Surrogate-model predictions for known or invented materials.

Task: estimate the ML-r²SCAN result for Ni<sub>2</sub>MgSr<sub>2</sub> (Immm).
Answer: absorption of a small sphere in water (400 to 700 nm) 21.8 μm²/μm³

Task: estimate the ML-r²SCAN result for Sn<sub>5</sub>Ba<sub>7</sub> (C2/m).
Answer: absorption of a small sphere in water (400 to 700 nm) 16.8 μm²/μm³

Task: estimate the ML-r²SCAN result for YV4In (F-43m).
Answer: absorption of a small sphere in water (400 to 700 nm) 13.7 μm²/μm³

Q: What does ML-r²SCAN give for MnV9Cr7Os (P4mm)?
A: The absorption of a small sphere in water (400 to 700 nm) is 7.44 μm²/μm³.

Q: What does ML-r²SCAN give for Y4Ag2GaSn (R-3m)?
A: The absorption of a small sphere in water (400 to 700 nm) is 16.8 μm²/μm³.

Task: estimate the ML-r²SCAN result for Ga<sub>2</sub>TiLa<sub>6</sub> (P-62m).
Answer: absorption of a small sphere in water (400 to 700 nm) 15.0 μm²/μm³

Q: What does ML-r²SCAN give for PdPoZn (Cmcm)?
A: The absorption of a small sphere in water (400 to 700 nm) is 19.9 μm²/μm³.

Task: estimate the ML-r²SCAN result for GaLaSi (P4/nmm).
Answer: absorption of a small sphere in water (400 to 700 nm) 16.0 μm²/μm³

Q: What does ML-r²SCAN give for Mg<sub>2</sub>B<sub>2</sub>Sn<sub>3</sub> (P6<sub>3</sub>/mmc)?
A: The absorption of a small sphere in water (400 to 700 nm) is 11.0 μm²/μm³.

Q: What does ML-r²SCAN give for CoAl<sub>12</sub>Eu<sub>6</sub>La<sub>9</sub>Ge<sub>2</sub> (Pmn2<sub>1</sub>)?
A: The absorption of a small sphere in water (400 to 700 nm) is 16.6 μm²/μm³.

Task: estimate the ML-r²SCAN result for Be2In15FeAg3 (P1).
Answer: absorption of a small sphere in water (400 to 700 nm) 7.99 μm²/μm³

Q: What does ML-r²SCAN give for Y<sub>4</sub>N<sub>3</sub>F (Cmmm)?
A: The absorption of a small sphere in water (400 to 700 nm) is 35.5 μm²/μm³.

Task: estimate the ML-r²SCAN result for Cu<sub>2</sub>Y<sub>2</sub>Sb (P4/mbm).
Answer: absorption of a small sphere in water (400 to 700 nm) 15.7 μm²/μm³

Q: What does ML-r²SCAN give for Zn<sub>15</sub>Ge (P-6m2)?
A: The absorption of a small sphere in water (400 to 700 nm) is 4.71 μm²/μm³.

Q: What does ML-r²SCAN give for PtMnFeSi (F-43m)?
A: The absorption of a small sphere in water (400 to 700 nm) is 13.3 μm²/μm³.

Q: What does ML-r²SCAN give for Mo<sub>2</sub>LaCaGe<sub>2</sub> (P4mm)?
A: The absorption of a small sphere in water (400 to 700 nm) is 12.1 μm²/μm³.

Task: estimate the ML-r²SCAN result for Co<sub>4</sub>VNb (F-43m).
Answer: absorption of a small sphere in water (400 to 700 nm) 10.5 μm²/μm³

Task: estimate the ML-r²SCAN result for BaSi<sub>2</sub>As<sub>2</sub> (P4/nmm).
Answer: absorption of a small sphere in water (400 to 700 nm) 9.8 μm²/μm³

Q: What does ML-r²SCAN give for PdNiBa<sub>2</sub> (I4/mmm)?
A: The absorption of a small sphere in water (400 to 700 nm) is 20.7 μm²/μm³.

Q: What does ML-r²SCAN give for La5Co2Pd5 (P-4m2)?
A: The absorption of a small sphere in water (400 to 700 nm) is 16.8 μm²/μm³.

Task: estimate the ML-r²SCAN result for Al<sub>3</sub>In<sub>2</sub>Y<sub>3</sub> (Cmcm).
Answer: absorption of a small sphere in water (400 to 700 nm) 15.1 μm²/μm³

Task: estimate the ML-r²SCAN+rVV10 result for InSr<sub>3</sub>P (C2/m).
Answer: absorption of a small sphere in water (400 to 700 nm) 22.5 μm²/μm³

Q: What does ML-r²SCAN give for AgTiCoRh (F-43m)?
A: The absorption of a small sphere in water (400 to 700 nm) is 10.6 μm²/μm³.

Q: What does ML-r²SCAN give for Au<sub>2</sub>Pt<sub>4</sub>Si<sub>7</sub> (C2/m)?
A: The absorption of a small sphere in water (400 to 700 nm) is 13.2 μm²/μm³.